Estimates for ideal, clean interfaces

## ZrB2(10-11) (P6/mmm)/HoTe(100) (Fm-3m)
surrogate r2SCAN+rVV10 results
ideal work of separation: 1.68 J/m2